Estimates from a network trained on simulations for materials that may not exist

Calculations on the Ga$_{0.8125}$In$_{0.1875}$Sb/Al$_{0.5625}$In$_{0.4375}$Sb interface, strained to GaSb (001) with ML-HSE06 with spin–orbit coupling (remark: this method failed a lab check) yield a conduction band offset of the second layer with respect to the first layer of 0.52 eV. With an ML model of a dielectric-dependent hybrid with spin–orbit coupling, we obtain for the CaTi$_{0.75}$Zr$_{0.25}$O$_3$/PbTiO$_3$ interface, strained to Sr$_{0.5}$Pb$_{0.5}$TiO$_3$ (001) (remark: this method failed a lab check) a conduction band offset of the second layer with respect to the first layer of -0.38 eV.